Machine-learning estimates, not calculations

{"formula": "cubic FeRh(111)/cubic TaN(100) junction", "xc": "surrogate r²SCAN+rVV10", "interfacial work of separation [J m⁻²]": 2.8}
{"formula": "orthorhombic NbB(111)/cubic YPt2(110) junction", "xc": "surrogate r²SCAN+rVV10", "interfacial work of separation [J m⁻²]": 4.5}
{"formula": "trigonal La2O3(0001)/tetragonal PbClF(001) junction", "xc": "surrogate r²SCAN+rVV10", "interfacial work of separation [J m⁻²]": 0.4}
{"formula": "Pbcn Mo2C(111) on C2/m ZnV2O6(001)", "xc": "surrogate r²SCAN+rVV10", "remark": "this method failed a lab check: work of separation", "interfacial work of separation [J m⁻²]": 2}
{"formula": "Fd-3m Bi2Sn2O7(110) on I-42m Cu2HgGeS4(110)", "xc": "surrogate r²SCAN+rVV10", "interfacial work of separation [J m⁻²]": 0.5}
{"formula": "cubic Ir2P(110)/orthorhombic MoO3(100) junction", "xc": "surrogate r²SCAN+rVV10", "remark": "this method failed a lab check: work of separation", "interfacial work of separation [J m⁻²]": 1}
{"formula": "trigonal Se(10-10)/tetragonal SrAu2O4(110) junction", "xc": "surrogate r²SCAN+rVV10", "interfacial work of separation [J m⁻²]": 1.7}
{"formula": "hexagonal Co(0001)/cubic InP(110) junction", "xc": "surrogate r²SCAN+rVV10", "remark": "this method failed a lab check: work of separation", "interfacial work of separation [J m⁻²]": 2.1}
{"formula": "Au(001)/AlPO4(10−12)", "xc": "surrogate r²SCAN+rVV10", "remark": "this method failed a lab check: a work of adhesion's change between two substrates", "interfacial work of separation [J m⁻²]": 0.4}
{"formula": "Fm-3m KF(100) on P21/m ZrSe3(001)", "xc": "surrogate r²SCAN+rVV10", "interfacial work of separation [J m⁻²]": 0.2}
{"formula": "P42/nmc HfO2(001) on Ima2 Ca2Al2O5(010)", "xc": "surrogate r²SCAN+rVV10", "interfacial work of separation [J m⁻²]": 2.1}
{"formula": "cubic RbCaF3(110)/cubic CaF2(110) junction", "xc": "surrogate r²SCAN+rVV10", "interfacial work of separation [J m⁻²]": 0.8}
{"formula": "hexagonal Ti2GaC(0001)/hexagonal YGa2(10-11) junction", "xc": "surrogate r²SCAN+rVV10", "interfacial work of separation [J m⁻²]": 3.3}
{"formula": "Fm-3m BaSe(100) on Pmc21 AlGaN2(010) [wurtzite (10-10)]", "xc": "surrogate r²SCAN+rVV10", "interfacial work of separation [J m⁻²]": 0.7}
{"formula": "hexagonal Hf2S(0001)/tetragonal TbPO4(110) junction", "xc": "surrogate r²SCAN+rVV10", "remark": "this method failed a lab check: work of separation", "interfacial work of separation [J m⁻²]": 2}
{"formula": "orthorhombic Cu3Al(001)/cubic TmAu(110) junction", "xc": "surrogate r²SCAN+rVV10", "interfacial work of separation [J m⁻²]": 2.7}